## As (R-3m), single ruthenium impurity atom
ML-r2SCAN+rVV10 results
solution energy relative to the elemental solute: 0.8 eV

## body-centered cubic Ni, single germanium impurity atom
ML-DFT-r2SCAN results
solution energy relative to the elemental solute: -0.8 eV

## fcc Ga, single tantalum impurity atom
ML-DFT-r2SCAN results
solution energy relative to the elemental solute: 0.1 eV

## Pd (Fm-3m), dilute Ga solute
ML-DFT-r2SCAN results
solution energy relative to the elemental solute: -2.0 eV

## W (Im-3m), dilute Pd solute
ML-DFT-r2SCAN results
solution energy relative to the elemental solute: 1.5 eV

## Re (P63/mmc), single rhodium impurity atom
ML-DFT-r2SCAN results
solution energy relative to the elemental solute: -0.5 eV

## fcc In, single chromium impurity atom
ML-DFT-r2SCAN results
solution energy relative to the elemental solute: 0.8 eV

## bcc Nb, single hafnium impurity atom
ML-DFT-r2SCAN results
solution energy relative to the elemental solute: 0.3 eV

## 3C-Ag, single tungsten impurity atom
ML-DFT-r2SCAN results
solution energy relative to the elemental solute: 3.4 eV

## Rh (Fm-3m), dilute Pd solute
ML-DFT-r2SCAN results
solution energy relative to the elemental solute: 0.3 eV